Formula & Symmetry & Functional & CO adsorption energy (HSE06+D4) [eV] \\
\hline
CsP5(010) slab & Pmc21, #26 & an ML model of the study of adsorption in HSE06+D4 (starting from r²SCAN+rVV10's structures) & -0.2 \\